Q: What does ML-r²SCAN give for the (110) surface of CaHfPd6 (space group P4/mmm)?
A: The work function is 3.9 eV.